Surrogate-model predictions for known or invented materials (not calculations)

crystal  functional  result
PtSn (10-10)/PdTe<sub>2</sub> (0001)  ML-r²SCAN+rVV10  Φ(PtSn) − Φ(PdTe<sub>2</sub>) -0.4 eV
W<sub>2</sub>C (111)/NdSb (100)  ML-r²SCAN+rVV10  Φ(W<sub>2</sub>C) − Φ(NdSb) 0.4 eV
NbRu (101)/NdSe (100)  ML-r²SCAN+rVV10  Φ(NbRu) − Φ(NdSe) 2.0 eV
Ni<sub>3</sub>S<sub>2</sub> (01-12)/CrO<sub>2</sub> (110)  ML-r²SCAN+rVV10  Φ(Ni<sub>3</sub>S<sub>2</sub>) − Φ(CrO<sub>2</sub>) -1.4 eV